At the ML-r²SCAN level, SrCo2Sb2 (space group I4/mmm) shows a predicted band gap of 0.00 eV. According to ML-r²SCAN+rVV10, Cs3Ce2PuSe6 (space group C2/m) has a predicted band gap of 0.59 eV. At the ML-r²SCAN level, Nb2RhPt (space group P4/mmm) shows a predicted band gap of 0.00 eV. According to ML-r²SCAN, Hf9Ga5As10 (space group P4_2/mmc) has a predicted band gap of 0.00 eV. At the ML-r²SCAN level, FZn2In (space group P4_322) shows a predicted band gap of 0.00 eV. At the ML-r²SCAN+rVV10 level, CuAu3Ga2Al2Te8 (space group P-4) shows a predicted band gap of 0.47 eV. At the ML-r²SCAN+rVV10 level, CeInTe2 (space group Amm2) shows a predicted band gap of 0.00 eV. According to ML-r²SCAN+rVV10, Rh2SeSCl2 (space group Cm) has a predicted band gap of 1.13 eV.